# Learned estimates of DFT results (not first-principles results)

1. GaAs₁₋ₓPₓ (x = 0.0625)/Si₁₋ₓGeₓ (x = 0.96875) heterostructure on a (001) GaAs substrate: ML-HSE06 + spin-orbit coupling (remark: this method failed a lab check) band offset VBM(GaAs₀.₉₃₇₅P₀.₀₆₂₅) − VBM(Si₀.₀₃₁₂₅Ge₀.₉₆₈₇₅) -0.57 eV
2. ZnTe/CdSe0.6875Te0.3125 on GaSb(110): ML-HSE06 + spin-orbit coupling (remark: this method failed a lab check) band offset VBM(ZnTe) − VBM(CdSe₀.₆₈₇₅Te₀.₃₁₂₅) 0.32 eV
3. ZnₓCd₁₋ₓSe (x = 0.5625)/InP heterostructure on a (001) InP substrate: ML-HSE06 + spin-orbit coupling (remark: this method failed a lab check) band offset VBM(Zn₀.₅₆₂₅Cd₀.₄₃₇₅Se) − VBM(InP) -0.35 eV
4. Ge/AlAs₁₋ₓPₓ (x = 0.75) heterostructure on a (110) Si substrate: ML-HSE06 + spin-orbit coupling (remark: this method failed a lab check) band offset VBM(Ge) − VBM(AlAs₀.₂₅P₀.₇₅) 1.74 eV
5. AlₓGa₁₋ₓN (x = 0.75)/In₀.₀₆₂₅Al₀.₆₈₇₅Ga₀.₂₅N heterostructure on a (0001) AlN substrate: ML-HSE06 + spin-orbit coupling (remark: this method failed a lab check) band offset VBM(Al₀.₇₅Ga₀.₂₅N) − VBM(In₀.₀₆₂₅Al₀.₆₈₇₅Ga₀.₂₅N) -0.25 eV
6. ZnS₁₋ₓTeₓ (x = 0.875)/In₀.₅Al₀.₁₂₅Ga₀.₃₇₅As heterostructure on a (110) InP substrate: ML-HSE06 + spin-orbit coupling (remark: this method failed a lab check) band offset VBM(ZnS₀.₁₂₅Te₀.₈₇₅) − VBM(In₀.₅Al₀.₁₂₅Ga₀.₃₇₅As) -0.01 eV
7. GaAs₁₋ₓSbₓ (x = 0.9375)/AlSb heterostructure on a (001) In₀.₉₃₇₅Ga₀.₀₆₂₅P substrate: ML-HSE06 + spin-orbit coupling (remark: this method failed a lab check) band offset VBM(GaAs₀.₀₆₂₅Sb₀.₉₃₇₅) − VBM(AlSb) 0.42 eV
8. GaAs0.875P0.125/In0.6875Ga0.3125As0.3125P0.6875 on GaAs(001): ML-HSE06 + spin-orbit coupling (remark: this method failed a lab check) band offset VBM(GaAs₀.₈₇₅P₀.₁₂₅) − VBM(In₀.₆₈₇₅Ga₀.₃₁₂₅As₀.₃₁₂₅P₀.₆₈₇₅) 0.11 eV